Approximate values: calculated results with some random noise added.

Next is the carbon–lanthanum complex (CO–LaAl) in α-Al2O3 (remark: C_O–La_Al(+4) may not be converged; the host may rearrange around C_O–La_Al(+4); C_O(+4) may not be converged), where approximate r²SCAN puts the binding energy (positive if they attract) (C_O(+4) + La_Al(0) → C_O–La_Al(+4)) at about 2.37 eV.
If you need the binding energy (positive if they attract) (Ba_Hf(0) + Cu_i(+2) → Ba_Hf–Cu_i(+2)) for Ba on Hf's site next to interstitial Cu in monoclinic HfO2 (P21/c) (remark: the host may rearrange around Ba_Hf(0)), approximate HSE06 gives -0.06 eV.
Using approximate HSE06, we find that the binding energy (positive if they attract) (O_N(+1) + Sn_Ga(+1) + 2 e⁻ → O_N–Sn_Ga(0)) for the oxygen–tin complex (ON–SnGa) in hexagonal GaN is about 0.74 eV.
In the approximate HSE06 description of the carbon–cadmium complex (CP–CdIn) in zinc-blende InP (F-43m) (remark: C_P–Cd_In can rearrange into a lower defect), the binding energy (positive if they attract) (C_P(-1) + Cd_In(-1) → C_P–Cd_In(-2)) is -0.32 eV.
In the case of the beryllium–calcium complex (BeGa–CaGa) in wurtzite GaN (P6_3mc), the binding energy (positive if they attract) (Fermi level at the conduction band's bottom) from approximate HSE06 is about 0.04 eV.
The short answer is that the approximate HSE06 binding energy (positive if they attract) (Fermi level at mid-gap) for the carbon–calcium complex (CN–CaGa) in hexagonal GaN is about 0.3 eV.
Entry for the silicon–tin complex (SiGa–SnGa) in monoclinic Ga2O3: approximate HSE06 binding energy (positive if they attract) (Fermi level at mid-gap) = -0.34 eV.
According to approximate HSE06, the binding energy (positive if they attract) (v_Al(-1) + H_i(+1) → v_Al–H_i(0)) for the vacancy–hydrogen complex (V_Al–H_i) in B3 AlAs (remark: v_Al–H_i can rearrange into a lower defect; v_Al can rearrange into a lower defect) equals 1.21 eV.
[approximate PBE0] The binding energy (positive if they attract) (Ti_Zr(0) + O_i(-2) → Ti_Zr–O_i(-2)) for the titanium–oxygen complex (Ti_Zr–O_i) in m-O2Zr is 0.55 eV.
Density functional theory with approximate HSE06 puts the binding energy (positive if they attract) (Fermi level at the conduction band's bottom) for the rhenium–hydrogen complex (Re_W–H_i) in tungstenite (S2W) (P6_3/mmc) (remark: the donor level of Re_W is probably too deep) at 0.80 eV.
Going by approximate HSE06, the binding energy (positive if they attract) (Fermi level at the host's own trapped hole's level) for W on Hf's site next to a vacancy of O in monoclinic HfO2 (P21/c) should be -0.74 eV.
In approximate HSE06, the binding energy (positive if they attract) (Li_Ga(+1) + N_O(+4) → Li_Ga–N_O(+5)) associated with Li on Ga's site next to N on O's site in beta-Ga2O3 (C2/m) (remark: Li_Ga–N_O(+5) has rearranged away from the named sites; the host may rearrange around Li_Ga–N_O(+5); Li_Ga–N_O(+5) may not be converged) is 4.10 eV.
The approximate r²SCAN binding energy (positive if they attract) (N_O(+2) + Y_Hf(-1) → N_O–Y_Hf(+1)) for the nitrogen–yttrium complex (NO–YHf) in monoclinic HfO2 (P2_1/c) (remark: the host may rearrange around N_O–Y_Hf(+1)) is about 0.67 eV.
The approximate PBE0 data give the binding energy (positive if they attract) (F_O(+1) + Li_Zn(-1) → F_O–Li_Zn(0)) for the fluorine–lithium complex (FO–LiZn) in wurtzite OZn (P6_3mc) (remark: Li_Zn probably holds its hole too weakly here) as 0.8 eV.
As for the lanthanum–tungsten complex (LaZr–WHf) in ordered Hf0.5Zr0.5O2 (Pc, long-range-ordered alloy), the binding energy (positive if they attract) (La_Zr(-1) + W_Hf(-1) → La_Zr–W_Hf(-2)) with approximate HSE06 comes out at -0.08 eV.
[approximate HSE06] The binding energy (positive if they attract) (Mn_Ga(+1) + N_i(+1) → Mn_Ga–N_i(+2)) for the manganese–nitrogen complex (Mn_Ga–N_i) in wurtzite GaN is 0.9 eV.
Density functional theory with approximate r²SCAN puts the binding energy (positive if they attract) (F_N(+2) + Mg_Ga(-1) → F_N–Mg_Ga(+1)) for the fluorine–magnesium complex (FN–MgGa) in wurtzite GaN (P6_3mc) at about 1.30 eV.
Evaluating the binding energy (positive if they attract) (C_O(-1) + Zn_Al(-1) → C_O–Zn_Al(-2)) for the carbon–zinc complex (CO–ZnAl) in α-Al2O3 (remark: C_O–Zn_Al(-2) is lower with its parts further apart) with approximate HSE06 gives -0.9 eV.
